- Ag(001) on La2SiO5(100): ML-r²SCAN+rVV10 with HSE06 band edges electron barrier 2.88 eV
- KMnMoO4F (space group C2/c): ML-r2SCAN meta-GGA hole mass 11.3 m_e
- pyrite-type RuTe2(100)/cubic CsPbCl3(100): ML-r²SCAN+rVV10 (remark: this method failed a lab check) work of separation 0.45 J/m²
- orthorhombic PdS2(001)/trigonal BaMg2Bi2(10-11) heterointerface: ML-r²SCAN+rVV10 with HSE06 band edges valence offset (film less substrate) -1.09 eV